Machine-learning estimates for real and hypothetical materials (not calculations).

| formula | theory | specific interfacial energy [J/m^2] |
|---|---|---|
| Zr2Si on InGaAs2(001) | ML-DFT-r2SCAN | -0.02 |